These calculated values have been blurred a little, so none is exact

cubic BAs in F-43m, As_B-Be_B pair by approximate HSE06 → association energy for As_B(+2) + Be_B(-1) → As_B–Be_B(+1) 0.95 eV
beta-Si3N4 in P63/m, Si occupying one N site next to a single Mg atom replacing Si by approximate HSE06 → binding energy of the -1 complex 1.01 eV
2H-MoS2, complex of a W_Mo substitution and a vacancy on the S site by approximate HSE06 → association energy for W_Mo(0) + v_S(-1) → W_Mo–v_S(-1) 0.16 eV
monoclinic HfO2, S occupying one O site with Sc substituting for Hf as its nearest neighbour by approximate HSE06 (remark: a level of S_O–Sc_Hf may be missing) → energy gain upon S_O(+2) + Sc_Hf(-1) → S_O–Sc_Hf(+1) 0.84 eV
zinc-blende CdTe, I on Te's site next to a vacancy of Cd by approximate HSE06 → binding energy (positive if they attract) (I_Te(+1) + v_Cd(0) → I_Te–v_Cd(+1)) -0.06 eV
bulk 2H-WSe2, O on Se's site next to interstitial H by approximate HSE06 → binding energy (positive if they attract) (between neutral defects) -0.2 eV
rutile GeO2 in P42/mnm, H at an interstitial site adjacent to Si substituting for Ge by approximate HSE06 → energy released by the reaction Si_Ge(0) + H_i(+1) → Si_Ge–H_i(+1) -0.11 eV
bixbyite In2O3 in Ia-3, first-neighbour pair formed by one Mg atom in place of a host In atom and the Hf-on-In substitution by approximate HSE06 → binding energy at E_F = mid-gap 0.6 eV
cubic BN, Be_B-Be_B complex by approximate HSE06 (remark: a level of Be_B–Be_B(0) may be missing) → E_B (neutral) 0.81 eV
Hf0.5Zr0.5O2 in hafnia's polar orthorhombic form, with Hf and Zr in alternate (001) planes, F on O's site next to N on O's site by approximate HSE06 (remark: the host may rearrange around F_O–N_O(+6); F_O–N_O(+6) may not be converged; the host may rearrange around N_O(+5); N_O(+5) may not be converged) → energy lowering upon pairing, F_O(+1) + N_O(+5) → F_O–N_O(+6) -0.58 eV
4H-silicon carbide, Mg substitutional on Si paired with a vanadium substitutional on Si by approximate HSE06 → complex binding energy (isolated defects minus complex) for Mg_Si′ + vanadium_Si^{×} → (Mg_Si–vanadium_Si)′ 1.4 eV
β-Ga2O3 in C2/m, Fe on Ga's site next to Ge on Ga's site by approximate HSE06 → complex binding energy with E_F at mid-gap 0.21 eV